Machine-learning estimates, not calculations

compound, method, remark, interface separation energy [J m-2]
NaCl-type HgPo(100)/orthorhombic Ta5B6(111), ML-predicted r²SCAN+rVV10, -, 2.11
hexagonal PbI2(0001)/rhombohedral RbErS2(10-14), ML-predicted r²SCAN+rVV10, -, 0.24
orthorhombic SrSn(010)/trigonal ZrSe2(0001), ML-predicted r²SCAN+rVV10, this method failed a lab check: work of separation, 1.07
orthorhombic Ru5Si3(010)/cubic Si(110), ML-predicted r²SCAN+rVV10, this method failed a lab check: work of separation, 3.92